The following values are all machine-learning estimates of the named functional's results, rather than calculations or measurements. Some random noise has been added.

Here the neutral-pair binding energy for interstitial C adjacent to Pt at an interstitial site in SiGe, ordered as zinc blende (the real alloy is random) is given by ML-predicted HSE06 as about 0.7 eV.
As for an extra Cl atom between lattice sites at the interface between TiRu and Si(001) (remark: an idealized interface), the segregation energy with ML-predicted r2SCAN comes out at -3.38 eV.
The binding energy (neutral pair relative to its separate neutral parts, positive if bound) for monolayer WSe2 with a single Na adatom sitting right next to one Au atom adsorbed on the sheet, according to ML-predicted HSE06, is about 2.4 eV.
Next is Mg at a site normally held by Si and Y occupying one Si site in adjacent positions in the SiGe, ordered as zinc blende (the real alloy is random) lattice, where ML-predicted HSE06 puts the pair dissociation energy (energy needed to split the neutral pair into isolated neutral defects) at 0.9 eV.
Note on In(101) on Ti-ended Ti5Si3(0001) (Mn5Si3 structure) with B at a coverage of 3/4 ML where the two meet (remark: not checked against measurements): relaxed work of separation (cost per unit area of detaching the film, with the impurity on the more favourable face) with ML-predicted r2SCAN is 1.6 J/m2.
For P on the Si sublattice at the interface of Si(110) with an overlayer of TaRh3 (remark: an idealized interface), the dopant segregation energy expected from ML-predicted r2SCAN is -1.1 eV.
Within ML-predicted r2SCAN, the interface segregation energy (referenced to the dopant inside the semiconductor, negative if the best interface site attracts it) for substitutional P on the Ge site at the boundary between Ge(001) and a film of Er5Si3 (Mn5Si3 type) (remark: an idealized interface) comes to -1.9 eV.
When the S-on-Si substitution at the interface between PtZn and Si(001) (remark: an idealized interface) is treated with ML-predicted r2SCAN, the segregation energy (dopant energy at the best interface site minus that inside the semiconductor) is -1.9 eV.
Estimated relaxed work of separation (impurity left on the energetically preferred surface) for Al3Sc(111) bonded to rock salt-type TaN(001) with 9.7e14 atoms/cm² of B in between (remark: this method has passed no lab check, and failed one on pairs that react) (ML-predicted r2SCAN+rVV10): about 2.6 J/m2.
For the Ni3Ge (Cu3Au type)/Si(001) interface with substitutional As on the Si site (remark: an idealized interface), the segregation energy (minimum dopant energy over interface sites minus its energy within the semiconductor) expected from ML-predicted r2SCAN is about -0.53 eV.
The ML-predicted r2SCAN functional places the dopant segregation energy for one Sb atom in place of a host Si atom at the ScB12 (relaxed from COD 1511397)/Si(001) interface (remark: an idealized interface) at -0.8 eV.
